A fitted model's guesses for possibly hypothetical materials (not simulated directly):

Crystal & Functional & Remark & Result \\
\hline
MgGeN2(100)/Sr3P2O8(0001) heterostructure & ML-r²SCAN+rVV10 with HSE06 band edges & - & valence band discontinuity ΔEv (positive if higher in MgGeN2) 1.9 eV \\
SrCN2(01-12)/Ba3P2O8(0001) heterostructure & ML-r²SCAN+rVV10 with HSE06 band edges & - & valence band discontinuity ΔEv (positive if higher in SrCN2) 1.6 eV \\
SrZrN2(10-14)/NaCl(100) heterostructure & ML-r²SCAN+rVV10 with HSE06 band edges & - & valence band discontinuity ΔEv (positive if higher in SrZrN2) 3.9 eV \\
rhombohedral Ga2O3(01-12)/KMnF3(100) heterostructure & ML-r²SCAN+rVV10 with HSE06 band edges & - & valence band discontinuity ΔEv (positive if higher in Ga2O3) -1.1 eV \\
MgI2(0001)/Sc2S3(001) heterostructure & ML-r²SCAN+rVV10 with HSE06 band edges & - & valence band discontinuity ΔEv (positive if higher in MgI2) -1.2 eV \\
KErTe2(10-11)/HfS2(0001) heterostructure & ML-r²SCAN+rVV10 with HSE06 band edges & 4f levels left out & valence band discontinuity ΔEv (positive if higher in KErTe2) 1.6 eV \\
MgTe(11-20)/ZnSe(110) heterostructure & ML-r²SCAN+rVV10 with HSE06 band edges & - & valence band discontinuity ΔEv (positive if higher in MgTe) 0.1 eV \\
P63/mmc GaS(0001) on P42/mnm NiF2(101) & ML-r²SCAN+rVV10 with HSE06 band edges & - & valence band discontinuity ΔEv (positive if higher in GaS) 2.3 eV \\
cubic C(110)/cubic CdSe(111)A heterostructure & ML-r²SCAN+rVV10 with HSE06 band edges & - & valence band discontinuity ΔEv (positive if higher in C) -0.5 eV \\
I-4 ZnGa2Te4(001) on Pm-3m LaAlO3(110) & ML-r²SCAN+rVV10 with HSE06 band edges & - & valence band discontinuity ΔEv (positive if higher in ZnGa2Te4) 2.9 eV \\
Mg2V2O7(001)/ScPO4(100) heterostructure & ML-r²SCAN+rVV10 with HSE06 band edges & - & valence band discontinuity ΔEv (positive if higher in Mg2V2O7) 0.2 eV \\
P21/c Ba2Bi2O5(100) on R-3 CrCl3(0001) & ML-r²SCAN+rVV10 with HSE06 band edges & - & valence band discontinuity ΔEv (positive if higher in Ba2Bi2O5) 2.5 eV \\
Ba3V2O8(0001)/SnO2(101) heterostructure & ML-r²SCAN+rVV10 with HSE06 band edges & - & valence band discontinuity ΔEv (positive if higher in Ba3V2O8) 1.9 eV \\
GaAs(111)B/Cs2HgO2(001) heterostructure, coincidence cell 2 & ML-r²SCAN+rVV10 with HSE06 band edges & - & valence band discontinuity ΔEv (positive if higher in GaAs) 2.4 eV \\
BaZnO2(01-12)/BaSnO3(110) heterostructure, coincidence cell 3 & ML-r²SCAN+rVV10 with HSE06 band edges & - & valence band discontinuity ΔEv (positive if higher in BaZnO2) 1.0 eV \\
P21/m HfS3(001) on R-3m Bi2Se3(0001) & ML-r²SCAN+rVV10 with HSE06 band edges & - & valence band discontinuity ΔEv (positive if higher in HfS3) -0.8 eV \\